Estimated by a model fitted to DFT

crystal & space group & case & functional & remark & result \\
\hline
2H-WSe2 & - & pair made of a Mo-on-W substitution and a Na-on-W substitution (Mo_W–Na_W) & ML-predicted HSE06 & shallow levels aren't counted & transition level ε(0/-) measured from the VBM 0.34 eV \\
HfO2 & Pca21 & B on Hf's site next to Lu on Hf's site & ML-HSE06 & shallow levels aren't counted & transition level ε(3-/4-) measured from the VBM 5.65 eV \\
low quartz (SiO2) & - & pair made of a Li-on-Si substitution and a H interstitial (Li_Si–H_i) & ML-predicted HSE06 & shallow levels aren't counted & transition level ε(0/-) measured from the VBM 2.58 eV \\
w-AlN & - & pair made of an As-on-Al substitution and a Co interstitial (As_Al–Co_i) & ML-predicted HSE06 & shallow levels aren't counted & transition level ε(-/2-) measured from the VBM 5.28 eV \\
beta-Ga2O3 & C2/m & pair made of a B-on-Ga substitution and a B-on-Ga substitution (B_Ga–B_Ga) & ML-predicted HSE06 & shallow levels aren't counted & transition level ε(2+/+) measured from the VBM 0.53 eV \\
InGaZnO4 & P2/m & Hf on In's site next to S on O's site, an ordered alloy & ML-HSE06 & shallow levels aren't counted & transition level ε(3+/+) measured from the VBM 0.86 eV \\
cubic diamond (C) & - & pair made of substitutional S and a Ni interstitial (S_C–Ni_i) & estimated HSE06 & shallow levels aren't counted & transition level ε(-/2-) measured from the VBM 5.19 eV \\
cubic CaF2 & - & pair made of a W-on-Ca substitution and a Mn interstitial (W_Ca–Mn_i) & ML-HSE06 & shallow levels aren't counted & transition level ε(0/-) measured from the VBM 7.84 eV \\
4H-SiC & P63mc & N on Si's site next to interstitial Be & estimated HSE06 & shallow levels aren't counted & transition level ε(+/0) measured from the VBM 2.5 eV \\
HfZrO4 & Pc & F on O's site next to Si on Hf's site, an ordered alloy & surrogate HSE06 & shallow levels aren't counted & transition level ε(3-/5-) measured from the VBM 5.42 eV \\
wurtzite GaN & P63mc & Ga on N's site next to interstitial Cu & ML-HSE06 & shallow levels aren't counted & transition level ε(0/-) measured from the VBM 2.41 eV \\
α-Al2O3 & R-3c & pair made of a Se-on-O substitution and a Sn-on-Al substitution (Se_O–Sn_Al) & ML-estimated HSE06 & shallow levels aren't counted & transition level ε(+/-) measured from the VBM 5.71 eV \\
tetragonal SrTiO3 & I4/mcm & pair made of a Ga-on-Sr substitution and a Sc-on-Sr substitution (Ga_Sr–Sc_Sr) & ML-estimated HSE06 & shallow levels aren't counted & transition level ε(0/-) measured from the VBM 3.38 eV \\
h-BN & P63/mmc & Ag on B's site next to Se on N's site & ML-HSE06 & shallow levels aren't counted & transition level ε(0/-) measured from the VBM 2.17 eV \\
rhombohedral LaAlO3 & - & pair made of a Sr-on-Al substitution and a Cl interstitial (Sr_Al–Cl_i) & ML-predicted HSE06 & shallow levels aren't counted & transition level ε(0/-) measured from the VBM 2.29 eV \\
zincblende ZnS & F-43m & pair made of a Cl-on-S substitution and a Sn-on-Zn substitution (Cl_S–Sn_Zn) & ML-HSE06 & shallow levels aren't counted & transition level ε(+/-) measured from the VBM 2.85 eV \\